Task: estimate the ML-r²SCAN+rVV10 result for melt-quenched amorphous (La₂O₃)₀.₆₅(Ta₂O₅)₀.₃₅ (remark: a learned potential made the glass).
Answer: Young's modulus 85 GPa

Task: estimate the ML-r²SCAN+rVV10 result for melt-quenched amorphous (In₂O₃)₀.₄₉₆(MgO)₀.₃₇₄(Ga₂O₃)₀.₁₃ (remark: a learned potential made the glass).
Answer: Young's modulus 113 GPa

Task: estimate the ML-r²SCAN+rVV10 result for amorphous Al40Ca20Si21K19 oxide (remark: a learned potential made the glass).
Answer: Young's modulus 66 GPa

Task: estimate the ML-r²SCAN+rVV10 result for melt-quenched amorphous Zr₅₅Al₁₆N₂₉ (density 2.611 g/cm³) (remark: a learned potential made the glass).
Answer: Young's modulus 161 GPa

Q: What does ML-r²SCAN+rVV10 give for melt-quenched amorphous (ZnO)₀.₇₅₆(MgO)₀.₂₀₇(In₂O₃)₀.₀₃₆ (remark: a learned potential made the glass)?
A: The Young's modulus is 96 GPa.

Q: What does ML-DFT (r2SCAN) give for a-Co₄₈Fe₂₉B₂₃ (remark: a learned potential made the glass; the modulus is about 15% above a fully relaxed glass's)?
A: The Young's modulus is 186 GPa.

Q: What does ML-r²SCAN+rVV10 give for melt-quenched amorphous (TiO₂)₀.₇₇₇(ZnO)₀.₁₆(Al₂O₃)₀.₀₃₇(Ta₂O₅)₀.₀₂₇ (remark: a learned potential made the glass)?
A: The Young's modulus is 121 GPa.

Q: What does ML-r²SCAN+rVV10 give for amorphous Sc68Si32 oxide (remark: a learned potential made the glass)?
A: The Young's modulus is 110 GPa.